Estimated by a model fitted to DFT

According to estimated HSE, Sb at the Si position paired with a F interstitial in zinc-blende Si0.5Ge0.5 (modeled as an ordered alloy) has a pairing energy for neutral defects (energy released on pairing) of 1.5 eV.